Calculated results with some random noise added

Compound & Symmetry & System & Functional & Remark & Result \\
\hline
monoclinic HfO2 & - & first-neighbour pair formed by substitutional Sc on the Hf site and substitutional Si on the Hf site & approximate HSE06 & - & binding energy associated with Sc_Hf(-1) + Si_Hf(-1) → Sc_Hf–Si_Hf(-2) 0.12 eV \\
wurtzite GaN & - & nearest-neighbour configuration of a single P atom replacing N and the H interstitial & approximate HSE06 & - & binding energy (positive if they attract) (P_N(0) + H_i(-1) → P_N–H_i(-1)) 0.45 eV \\
monoclinic ZrO2 & P21/c & N on O's site next to Nb on Zr's site & approximate HSE06 & - & binding energy for N_O(-1) + Nb_Zr(-1) → N_O–Nb_Zr(-2) -0.13 eV \\
hexagonal La2O3 & - & N substituting for O next to N in place of one O atom & approximate HSE06 & a level of N_O–N_O may be missing & neutral-state association energy 0.89 eV \\
crystalline InGaZnO4, with Ga and Zn ordered in rows & - & 1NN complex of the Sn-on-Ga substitution with one Si atom in place of a host Ga atom & approximate HSE06 & - & binding energy in the neutral charge state -0.52 eV \\
cubic BN & - & Mg on B's site next to O on N's site & approximate HSE06 & - & binding energy with the Fermi level at the conduction band's bottom 0.8 eV \\
monoclinic Ga2O3 & - & Ge on Ga's site next to S on O's site & approximate HSE06 & - & binding energy (positive if they attract) (Ge_Ga(+1) + S_O(+2) → Ge_Ga–S_O(+3)) -0.87 eV \\
alpha-quartz SiO2 & P3221 & hafnium in place of one silicon atom beside gallium in place of one silicon atom & approximate HSE06 & Ga_Si–Hf_Si(-1) is lower with its parts further apart & binding energy at E_F = the conduction band's bottom -0.22 eV \\